Estimates from a network trained on simulations for materials that may not exist

[ML-r2SCAN] In2ScYTe4 (space group No. 10): shear elastic modulus = 20.9 GPa
[ML-r2SCAN+rVV10] amorphous Te-S-Ag-Si (27 at.% S, 27 at.% Ag and 16 at.% Si, balance Te) (remark: a learned potential made the glass): mass per unit volume = 5.26 g/cm³
[ML-r2SCAN] Y2SbO5 (space group Cmc21): hole effective mass = 4.1 m_0
[ML-r2SCAN] Ga2B (space group No. 29), Ga and B on each other's sites, charge: 0: energy required to interchange two atoms on nearby lattice sites = 2.15 eV
[ML-r2SCAN, quasi-harmonic to first order] MoTa3N2 (space group No. 99): αV/3 at room temperature (r2SCAN) = 5.3 ×10⁻⁶ K⁻¹
[ML-r2SCAN+rVV10] Sc2CaSe4(0 2 1) slab (space group No. 62), from the bulk band edges: ionization potential = 5.69 eV
[ML-r2SCAN] NbCu3S4 (space group No. 31) (remark: without LO-TO splitting): ω_max(Γ) = 435 cm⁻¹
[ML-r2SCAN+U] TaFeLiO6 (space group No. 149): shear elastic modulus = 64 GPa
[ML-r2SCAN] ZrW2O7 (space group P63mc), (11-20) surface: surface energy σ = 0.91 J m-2
[ML-r2SCAN+rVV10] V3Ce4S2O12 (space group No. 2): estimated bandgap energy = 0.00 eV
[ML-r2SCAN] Mo4Ir2N3(10-11) slab (space group No. 194): E_vac − EF = 4.87 eV
[ML-HSE06 + spin-orbit coupling] junction between ZnTe and In0.4375Ga0.5625As0.5Sb0.5 on InAs(001) (remark: this method failed a lab check): valence band discontinuity ΔEv (positive if higher in ZnTe) = -0.47 eV